Machine-learning estimates, not calculations

| Crystal | Functional | Remark | Work of interfacial separation [J m⁻²] |
|---|---|---|---|
| film of P4/mmm CuAu(110) on Fm-3m Co(111) | estimated r2SCAN+rVV10 | - | 3.3 |
| film of I4/mcm W5Si3(101) on Pm-3m YbIn(111) | estimated r2SCAN+rVV10 | - | 2.8 |
| film of Pnma PtSi(100) on P63/mmc Sr(0001) | estimated r2SCAN+rVV10 | - | 2.6 |
| film of P63/mmc Ti2GaC(10-10) on Fm-3m Pd(100) | estimated r2SCAN+rVV10 | - | 3.4 |
| film of Pm-3n Nb3Au(100) on Pnma Sr3SiO(010) | estimated r2SCAN+rVV10 | this method failed a lab check: work of separation | 2 |
| Fm-3m ZrN(100) on I-42d CuAlS2(101) | estimated r2SCAN+rVV10 | this method failed a lab check: work of separation | 1.2 |
| film of P-62m Pd2Si(10-10) on I4/m CsAgO(100) | estimated r2SCAN+rVV10 | this method failed a lab check: work of separation | 0.8 |
| film of Pm-3m HoHg(100) on Cmcm HfTe5(010) | estimated r2SCAN+rVV10 | - | 2.3 |
| film of Fm-3m Pb(100) on P21/m TaS3(10-2) | estimated r2SCAN+rVV10 | - | 0.4 |
| film of Pnma LaRhO3(110) on R-3 La4Ti3O12(0001) | estimated r2SCAN+rVV10 | - | 2.7 |
| I-4 Cu2ZnGeTe4(100) on I4/mmm SnF4(001) | estimated r2SCAN+rVV10 | - | 0.3 |
| film of Pbam PbZrO3(001) on Pbcm CaNb2O4(100) | estimated r2SCAN+rVV10 | - | 1.4 |